Ca(111) on Ga2O3(11−20) (corundum structure); ML-r2SCAN+rVV10 (remark: this method failed a lab check); W<sub>sep</sub>: 2.66 J m⁻²
Be<sub>3</sub>La<sub>6</sub>Te<sub>11</sub>Se<sub>3</sub> in P-3m1; ML-HSE06; enthalpy of formation: -1.39 eV per atom
WPdZr in F-43m, neutral Zr vacancy, at the Zr-rich extreme; ML-r2SCAN; E<sub>f</sub>: 3.43 eV
Na4Ag2Se6S21 in C2/m; ML-r2SCAN+U; bulk modulus B<sub>0</sub>: 15.1 GPa
Mg4AlGaP2N8 in P-1, interstitial N; ML-HSE06 (remark: further charges may be stable); E(+1/0) - E<sub>VBM</sub>: 1.08 eV
TeO<sub>2</sub> (110) with a Pt (100) overlayer; ML-r2SCAN+rVV10 with HSE06 band edges (remark: this method failed a lab check); n-type Schottky barrier: 2.36 eV
Ga<sub>2</sub>Fr<sub>2</sub>As<sub>2</sub>O<sub>7</sub> in Imm2, Ga–As exchange defect, charge: 0; ML-r2SCAN; energy cost of swapping two nearby atoms: 2.11 eV
amorphous As88Y12 oxynitride with 14% N; ML-r2SCAN (remark: a learned potential made the glass); predicted E<sub>g</sub> (with band tails): 2.82 eV
WAm<sub>6</sub>MgO<sub>12</sub> in R-3; ML-r2SCAN+U; predicted E<sub>g</sub>: 0.00 eV
Au2Ga3Si in Pn-3m, (110) surface; ML-r2SCAN; γ<sub>surf</sub>: 0.90 J m⁻²
In<sub>3</sub>Cu<sub>3</sub>Ge<sub>5</sub>P<sub>8</sub>Se<sub>4</sub> in C2; ML-HSE06 with spin-orbit coupling where it matters, averaged at 300 K, over all directions; HSE06 mean hole effective mass m<sub>h</sub>*: 0.47 mₑ
Sc<sub>2</sub>CuO<sub>4</sub> in P2<sub>1</sub>2<sub>1</sub>2<sub>1</sub>; ML-r2SCAN+U and HSE06; high-frequency relative permittivity: 4.33